Sr4Ir3Al (Pmm2, No. 25) by ML-r2SCAN => Debye temperature 193 K
Sn5Ti3O (P6_3/mcm, No. 193) by ML-r2SCAN => Debye temperature 293 K
TaNb6Rh2 (C2/m, No. 12) by ML-r2SCAN => Debye temperature 346 K
La4InGa2 (R-3m, No. 166) by ML-r2SCAN => Debye temperature 175 K